Estimates for ideal, clean interfaces

P63/mmc WB2(0001) on P-3m1 Ge2As2Te5(0001) by ML-estimated r²SCAN+rVV10 (remark: this method failed a lab check: work of separation) => ideal work of separation (W_sep) 2.2 J m⁻²
CaSnO3 (0001) [R-3]/Mg2PN3 (100) [Cmc21] interface by ML-estimated r²SCAN+rVV10 => ideal work of separation (W_sep) 1.3 J m⁻²
MoB (001) [I41/amd]/Ca3VN3 (001) [Cmcm] interface by ML-estimated r²SCAN+rVV10 (remark: this method failed a lab check: work of separation) => ideal work of separation (W_sep) 2.4 J m⁻²
P41212 SiO2(100) on I4/mmm Pr2O2Te(101) by ML-estimated r²SCAN+rVV10 => ideal work of separation (W_sep) 2 J m⁻²
P4/nmm InBi(102) on P63/mmc Mg(10-10) by ML-estimated r²SCAN+rVV10 => ideal work of separation (W_sep) 1 J m⁻²
Fe3O4 (110) [Fd-3m]/TaGe2 (10-10) [P6222] interface by ML-estimated r²SCAN+rVV10 => ideal work of separation (W_sep) 2.2 J m⁻²
P42/mnm V8N(100) on Cmcm LaRh(010) by ML-estimated r²SCAN+rVV10 => ideal work of separation (W_sep) 2.9 J m⁻²
Bi2Al4O9 (100) [Pbam]/InP (110) [F-43m] interface by ML-estimated r²SCAN+rVV10 => ideal work of separation (W_sep) 0.8 J m⁻²
PtIn2 (111) [Fm-3m]/GaP (100) [F-43m] interface by ML-estimated r²SCAN+rVV10 (remark: this method failed a lab check: work of separation) => ideal work of separation (W_sep) 1.3 J m⁻²
Ta2Si (112) [I4/mcm]/PtSe2 (0001) [P-3m1] interface by ML-estimated r²SCAN+rVV10 => ideal work of separation (W_sep) 2.1 J m⁻²
Au(111) on Ca-ended CaZrO3(010) (orthorhombic perovskite structure) by ML-estimated r²SCAN+rVV10 (remark: this method failed a lab check: a work of adhesion's change between two substrates) => separation work 1 J m⁻²
Nb2AlC (0001) [P63/mmc]/TiAl3 (001) [I4/mmm] interface by ML-estimated r²SCAN+rVV10 => ideal work of separation (W_sep) 4.6 J m⁻²
PdCu3 (100) [Pm-3m]/Y2C3 (100) [I-43d] interface by ML-estimated r²SCAN+rVV10 => ideal work of separation (W_sep) 2.6 J m⁻²
FeRh (111) [Pm-3m]/Nb3Sn (111) [Pm-3n] interface by ML-estimated r²SCAN+rVV10 => ideal work of separation (W_sep) 4.3 J m⁻²
MoO2 (100) [P42/mnm]/SrTiO3 (110) [Pm-3m] interface by ML-estimated r²SCAN+rVV10 (remark: this method failed a lab check: work of separation) => ideal work of separation (W_sep) 1.3 J m⁻²
LaBi (100) [Fm-3m]/TaN (11-20) [P-62m] interface by ML-estimated r²SCAN+rVV10 => ideal work of separation (W_sep) 1.4 J m⁻²